ScNiGa2 on InGaP2(001) by ML-r²SCAN with HSE06 band edges (remark: this method failed a lab check) -> Schottky barrier to the conduction band 0.63 eV
NbB on InGaP2 (110) by ML-r²SCAN with HSE06 band edges (remark: this method failed a lab check) -> Schottky barrier to the conduction band 0.80 eV
Gd3Si5 on c-BN(110) by ML-r²SCAN with HSE06 band edges (remark: this method failed a lab check; 4f levels left out) -> Schottky barrier to the conduction band 2.57 eV
Er5Si3 on Ga2AsP(001) by ML-r²SCAN with HSE06 band edges (remark: this method failed a lab check; 4f levels left out) -> Schottky barrier to the conduction band 0.71 eV
ZrCu5 on O-terminated diamond (111) by ML-r²SCAN with HSE06 band edges (remark: this method failed a lab check) -> Schottky barrier to the conduction band 4.18 eV
Sc on AlGaSb2 (110) by ML-r²SCAN with HSE06 band edges (remark: this method failed a lab check) -> Schottky barrier to the conduction band 0.24 eV
YC2 on Si (111) by ML-r²SCAN with HSE06 band edges (remark: this method failed a lab check) -> Schottky barrier to the conduction band 0.40 eV
Pt3Ga on CdSe (10-10) by ML-r²SCAN with HSE06 band edges (remark: this method failed a lab check) -> Schottky barrier to the conduction band 0.11 eV
Zr5Si3 on β-Ga2O3 (100) by ML-r²SCAN with HSE06 band edges (remark: this method failed a lab check) -> Schottky barrier to the conduction band 0.14 eV
VB2 on AlGaSb2 (001) by ML-r²SCAN with HSE06 band edges (remark: this method failed a lab check) -> Schottky barrier to the conduction band 0.45 eV
RhGe on c-BN (001) by ML-r²SCAN with HSE06 band edges (remark: this method failed a lab check) -> Schottky barrier to the conduction band 3.47 eV
TiIr3 on AlGaAs2 (001) by ML-r²SCAN with HSE06 band edges (remark: this method failed a lab check) -> Schottky barrier to the conduction band 0.86 eV
TiIr on 3C-SiC (001) by ML-r²SCAN with HSE06 band edges (remark: this method failed a lab check) -> Schottky barrier to the conduction band 0.48 eV
NbCrN on BP (110) by ML-r²SCAN with HSE06 band edges (remark: this method failed a lab check) -> Schottky barrier to the conduction band 1.31 eV
Zr3Au on F-terminated diamond(111) by ML-r²SCAN with HSE06 band edges (remark: this method failed a lab check) -> Schottky barrier to the conduction band 0.42 eV
V2Ga5 on Si (001) by ML-r²SCAN with HSE06 band edges (remark: this method failed a lab check) -> Schottky barrier to the conduction band 0.50 eV